# Predictions of a model fitted to DFT for real and hypothetical materials (not first-principles results)

When a pair of Au_Cu and Cu_Au antisite defects in CuAuIn (I4/mmm, no. 139) (charge: 0) is calculated with ML-r2SCAN, the energy to exchange two nearby atoms is 0.31 eV.
We ran ML-r2SCAN on a pair of Fe_Pt and Pt_Fe antisite defects in YFePtMn2 (I-4m2, no. 119) (charge: 0) and found that its energy to exchange two nearby atoms is 0.25 eV.